Neural-network predictions for known or invented materials

1. HfTe₂ (hafnium ditelluride) (R3̄m): ML-r²SCAN+rVV10 average linear thermal expansion coefficient at 300 K 13.9 ×10⁻⁶ K⁻¹
2. clathrate-I Na₄Si₂₃: ML-r²SCAN, quasi-harmonic to first order mean linear thermal expansion coefficient at 300 K from r2SCAN 8.9 ×10⁻⁶ K⁻¹